Surrogate-model predictions

monoclinic HfO2 [P21/c], Ag on Hf's site next to N on O's site | estimated HSE | complex binding energy for Ag_Hf^{-} + N_O^{3+} -> (Ag_Hf–N_O)^{2+} (energy released on pairing): 3.5 eV
rutile SnO2 [P4_2/mnm], migration of the Sb interstitial, singly positive | surrogate HSE | migration barrier: 0.67 eV
ZrHfO4 [Pc], defect pair of an O self-interstitial and La on the Zr site, modeled as an ordered alloy | ML-predicted HSE | complex binding energy for La_Zr^{0} + O_i^{2+} -> (La_Zr–O_i)^{2+} (energy released on pairing): 0.87 eV
baddeleyite (ZrO2), defect pair of the Be interstitial and a Zr vacancy | ML-predicted HSE | complex binding energy for V_Zr^{-} + Be_i^{2+} -> (V_Zr–Be_i)^{+} (energy released on pairing): 2.41 eV
4H-SiC, defect pair of Zn on the Si site and vanadium on the Si site | surrogate HSE | complex binding energy for vanadium_Si^{-} + Zn_Si^{2-} -> (vanadium_Si–Zn_Si)^{3-} (energy released on pairing): -0.86 eV
hexagonal GeO2, defect pair of Ti on the Ge site and Sc on the Ge site | surrogate HSE | complex binding energy for EF = Ev + Eg/2 (energy released on pairing): 0.09 eV
wurtzite GaN [P63mc], interstitial N next to interstitial Ni | surrogate HSE | complex binding energy for N_i^{+} + Ni_i^{2+} -> (N_i–Ni_i)^{3+} (energy released on pairing): -0.9 eV
zinc-blende AlAs [F-43m], Cu on Al's site next to a vacancy of As | surrogate HSE | complex binding energy for Cu_Al^{0} + V_As^{+} -> (Cu_Al–V_As)^{+} (energy released on pairing): 2.14 eV
cubic CaF2, defect pair of a F vacancy and Se on the F site | ML-estimated HSE | complex binding energy for Se_F^{0} + V_F^{+} -> (Se_F–V_F)^{+} (energy released on pairing): 1.03 eV
beta-Si3N4, defect pair of the Na interstitial and a N self-interstitial | ML-HSE | complex binding energy for p-type limit, EF = Ev (energy released on pairing): -0.8 eV
ZnSe [F-43m], Mn migration by the interstitial mechanism, zinc-blende, charge +2 | ML-predicted r²SCAN | migration barrier: 0.54 eV
YOF [R-3m], S migration by the interstitial mechanism, rhombohedral, charge 0 | surrogate r²SCAN | migration barrier: 1.14 eV
2H-MoS2 [P6_3/mmc], defect pair of the Cu interstitial and P on the S site | ML-predicted HSE | complex binding energy for P_S^{-} + Cu_i^{+} -> (P_S–Cu_i)^{0} (energy released on pairing): 0.82 eV
Ge-I, defect pair of the Mn interstitial and the Cr interstitial | ML-HSE (remark: shallow levels aren't counted) | (+/2+) defect level above the top of the valence band: 0.18 eV
rocksalt MgO, defect pair of As on the Mg site and Al on the Mg site | ML-HSE | complex binding energy for Al_Mg^{+} + As_Mg^{3+} -> (Al_Mg–As_Mg)^{4+} (energy released on pairing): -0.91 eV
C [Fd-3m], defect pair of the Na interstitial and a substitutional P atom | ML-predicted HSE (remark: shallow levels aren't counted) | (+/2+) defect level above the top of the valence band: 3.24 eV
2H-AlN, defect pair of Mn on the Al site and Mg on the Al site | ML-predicted HSE | complex binding energy for Mg_Al^{-} + Mn_Al^{2+} -> (Mg_Al–Mn_Al)^{+} (energy released on pairing): 1.11 eV
α-SnO [P4/nmm], interstitial Co next to interstitial Cu | estimated HSE | complex binding energy for Co_i^{+} + Cu_i^{+} -> (Co_i–Cu_i)^{2+} (energy released on pairing): 0 eV
beta-Ga2O3 [C2/m], defect pair of an O self-interstitial and Li on the Ga site | ML-estimated HSE (remark: shallow levels aren't counted) | (0/+) defect level above the top of the valence band: 1.24 eV
wurtzite ZnO [P63mc], Be on Zn's site next to F on O's site | ML-predicted HSE | complex binding energy for EF = Ev + Eg/2 (energy released on pairing): 0.21 eV
theta-Al2O3 [C2/m], defect pair of Si on the Al site and Cd on the Al site | ML-HSE | complex binding energy for p-type limit, EF = Ev (energy released on pairing): -0.19 eV
hexagonal La2O3 [P-3m1], Ca on La's site next to Ga on O's site | surrogate HSE (remark: shallow levels aren't counted) | (3−/2−) defect level above the top of the valence band: 4.44 eV
diamond-cubic Si [Fd-3m], diffusion of the Pt_Si-V_Si complex, net charge 0 | ML-r²SCAN | migration barrier: 1.39 eV
zinc-blende InP [F-43m], As on P's site next to interstitial Ni | estimated HSE | complex binding energy for As_P^{0} + Ni_i^{2+} -> (As_P–Ni_i)^{2+} (energy released on pairing): 0.08 eV
CuAu-I ordered GaInAs2, defect pair of W on the In site and B on the Ga site, modeled as an ordered alloy | ML-estimated HSE (remark: shallow levels aren't counted) | (2+/3+) defect level above the top of the valence band: 0.06 eV
low quartz (SiO2), defect pair of Sb on the Si site and C on the O site | ML-predicted HSE | complex binding energy for C_O^{2-} + Sb_Si^{-} -> (C_O–Sb_Si)^{3-} (energy released on pairing): -0.38 eV
c-BAs, defect pair of the Cr interstitial and Be on the B site | surrogate HSE (remark: shallow levels aren't counted) | (0/+) defect level above the top of the valence band: 0.07 eV
ZnGaInO4 [P2/m], defect pair of Sn on the Ga site and Sc on the Ga site, modeled as an ordered alloy | ML-estimated HSE | complex binding energy for n-type limit, EF = Ec (energy released on pairing): 0.04 eV
α-BeO, defect pair of an O vacancy and Ti on the Be site | estimated HSE | complex binding energy for neutral defects (energy released on pairing): 2.03 eV
zincblende GaP, defect pair of W on the Ga site and Mn on the Ga site | ML-predicted HSE (remark: shallow levels aren't counted) | (0/+) defect level above the top of the valence band: 0.96 eV
zincblende GaAs [F-43m], defect pair of the N interstitial and Se on the As site | ML-predicted HSE | complex binding energy for EF = Ev + Eg/2 (energy released on pairing): 0.66 eV
hafnon (HfSiO4), defect pair of Re on the Hf site and B on the Hf site | ML-estimated HSE (remark: shallow levels aren't counted) | (2−/−) defect level above the top of the valence band: 5.5 eV